Estimated by a model fitted to DFT

According to surrogate r2SCAN+rVV10, Pnma Ru2Si(001) on Pnma ZrPtGe(001) has a work of separation of 3.82 J m-2.
According to surrogate r2SCAN+rVV10, P4/mmm NbIr(100) on P63/mmc InGaO3(11-20) (remark: this method failed a lab check: work of separation) has a work of separation of 2.87 J m-2.
According to surrogate r2SCAN+rVV10, C2/m Ga2O3(100) on P63/mmc InGaO3(11-20) has a work of separation of 0.99 J m-2.
At the surrogate r2SCAN+rVV10 level, KErS2(10-14) (R-3m) on SrTiO3(110) (Pm-3m) shows a work of separation of 0.69 J m-2.
According to surrogate r2SCAN+rVV10, Fm-3m La(110) on F-43m InP(110) (remark: this method failed a lab check: work of separation) has a work of separation of 2.24 J m-2.
According to surrogate r2SCAN+rVV10, Pt(111) on top of Ca-terminated CaSnO3(010) (remark: this method failed a lab check: a work of adhesion's change between two substrates) has a work of separation of 1.24 J m-2.
At the surrogate r2SCAN+rVV10 level, Y2C(0001) (R-3m) on ZnTe(110) (F-43m) (remark: this method failed a lab check: work of separation) shows a work of separation of 1.67 J m-2.
According to surrogate r2SCAN+rVV10, Ti2AlN(0001) (P63/mmc) on CsAgO(110) (I4/m) (remark: this method failed a lab check: work of separation) has a work of separation of 3.27 J m-2.
According to surrogate r2SCAN+rVV10, AlPO4(0001) (P3121) on MgI2(0001) (P-3m1) has a work of separation of 0.26 J m-2.
According to surrogate r2SCAN+rVV10, I222 Ag2BaSnSe4(010) on P63/mmc Mg3BN3(10-10) has a work of separation of 0.63 J m-2.
According to surrogate r2SCAN+rVV10, TaAs2(20-1) (C2/m) on YGe(111) (Cmcm) has a work of separation of 2.17 J m-2.
According to surrogate r2SCAN+rVV10, TaTe2(20-1) (C2/m) on ErNiSb(110) (F-43m) (remark: this method failed a lab check: work of separation) has a work of separation of 1.03 J m-2.
According to surrogate r2SCAN+rVV10, YAg(110) (Pm-3m) on TaB2(10-11) (P6/mmm) has a work of separation of 2.7 J m-2.
According to surrogate r2SCAN+rVV10, Ag3Sn(021) (Pmmn) on ScAl3(111) (Pm-3m) has a work of separation of 1.98 J m-2.
According to surrogate r2SCAN+rVV10, Pt(111) on top of brookite-type TiO2(110) (remark: this method failed a lab check: a work of adhesion's change between two substrates) has a work of separation of 0.86 J m-2.
According to surrogate r2SCAN+rVV10, SrMg2Sb2(0001) (P-3m1) on FeP2(001) (Pnnm) has a work of separation of 1.37 J m-2.
According to surrogate r2SCAN+rVV10, Ir(111) on top of MgB2(10−11) (remark: this method has passed no lab check, and failed one on pairs that react) has a work of separation of 3.91 J m-2.
According to surrogate r2SCAN+rVV10, Cmcm TlI(010) on P-421m AgYTe2(101) has a work of separation of 0.41 J m-2.
At the surrogate r2SCAN+rVV10 level, TmAu(111) (Pm-3m) on MoSi2(101) (I4/mmm) shows a work of separation of 3.1 J m-2.
According to surrogate r2SCAN+rVV10, CrB4(101) (Pnnm) on InPO4(011) (Cmcm) (remark: this method failed a lab check: work of separation) has a work of separation of 1.58 J m-2.
According to surrogate r2SCAN+rVV10, ThN(100) (Fm-3m) on CaGe2O5(10-1) (P-1) (remark: this method failed a lab check: work of separation) has a work of separation of 3.17 J m-2.
At the surrogate r2SCAN+rVV10 level, Fm-3m Au(100) on Pnma NiGe(101) shows a work of separation of 2.52 J m-2.
At the surrogate r2SCAN+rVV10 level, LaB6(111) (Pm-3m) on InN(0001)B (P63mc) (remark: this method failed a lab check: work of separation) shows a work of separation of 2.39 J m-2.
At the surrogate r2SCAN+rVV10 level, Au(111) on OsB2(110) (ruthenium diboride structure) (remark: this method has passed no lab check, and failed one on pairs that react) shows a work of separation of 2.42 J m-2.
According to surrogate r2SCAN+rVV10, V(110) (Im-3m) on YNiSb(110) (F-43m) (remark: this method failed a lab check: work of separation) has a work of separation of 3.04 J m-2.
At the surrogate r2SCAN+rVV10 level, Ni2In3(01-11) (P-3m1) on TaC(100) (Fm-3m) shows a work of separation of 2.16 J m-2.
According to surrogate r2SCAN+rVV10, V3B2(110) (P4/mbm) on CoSn2(101) (I4/mcm) has a work of separation of 3.86 J m-2.
At the surrogate r2SCAN+rVV10 level, P4/mmm CuAu(101) on P4/nmm TmOI(001) (remark: this method failed a lab check: work of separation) shows a work of separation of 0.45 J m-2.
According to surrogate r2SCAN+rVV10, I4/mmm Ca4Bi2O(001) on Fm-3m LiCl(100) has a work of separation of 0.3 J m-2.
At the surrogate r2SCAN+rVV10 level, MoP(10-10) (P-6m2) on PtO2(110) (Pnnm) (remark: this method failed a lab check: work of separation) shows a work of separation of 3.1 J m-2.
According to surrogate r2SCAN+rVV10, YSi2(001) (I41/amd) on Rb2Te(110) (Fm-3m) (remark: this method failed a lab check: work of separation) has a work of separation of 0.45 J m-2.
At the surrogate r2SCAN+rVV10 level, MgF2(110) (P42/mnm) on BaH2(011) (Pnma) shows a work of separation of 0.85 J m-2.